Surrogate-model predictions

{"formula": "tetragonal TiAlN2(001) [rock salt (100)]/cubic DyNiSb(100)", "xc": "estimated r²SCAN+rVV10", "remark": "this method failed a lab check: work of separation", "work of separation [J/m²]": 2.23}
{"formula": "hexagonal MgB2(0001)/cubic HfN(100)", "xc": "estimated r²SCAN+rVV10", "work of separation [J/m²]": 3.87}
{"formula": "rhombohedral BaSnF6(01-12)/tetragonal CdSnAs2(110)", "xc": "estimated r²SCAN+rVV10", "work of separation [J/m²]": 0.43}
{"formula": "Im-3m Fe(110) on Pnma SrRuO3(010)", "xc": "estimated r²SCAN+rVV10", "work of separation [J/m²]": 3.54}
{"formula": "Sr(111) bonded to Ta2C(01−12)", "xc": "estimated r²SCAN+rVV10", "remark": "this method has passed no lab check, and failed one on pairs that react", "work of separation [J/m²]": 2.01}
{"formula": "Fm-3m YB12(110) on P21/m HfSe3(001)", "xc": "estimated r²SCAN+rVV10", "remark": "this method failed a lab check: work of separation", "work of separation [J/m²]": 1.32}
{"formula": "hexagonal TaB2(0001)/hexagonal Cr2AlC(0001)", "xc": "estimated r²SCAN+rVV10", "work of separation [J/m²]": 5.97}
{"formula": "Pm-3m PdCu3(111) on Im-3m Ta(111)", "xc": "estimated r²SCAN+rVV10", "work of separation [J/m²]": 4.15}
{"formula": "cubic Na2Se(110)/cubic Rb2PtCl6(110)", "xc": "estimated r²SCAN+rVV10", "work of separation [J/m²]": 0.32}
{"formula": "hexagonal PtSb(10-10)/orthorhombic Cu3Al(100)", "xc": "estimated r²SCAN+rVV10", "work of separation [J/m²]": 1.63}
{"formula": "cubic Mo(100)/orthorhombic Ru5Si3(010)", "xc": "estimated r²SCAN+rVV10", "work of separation [J/m²]": 5.12}
{"formula": "cubic NbO(100)/monoclinic Ni3Sn4(100)", "xc": "estimated r²SCAN+rVV10", "work of separation [J/m²]": 3.26}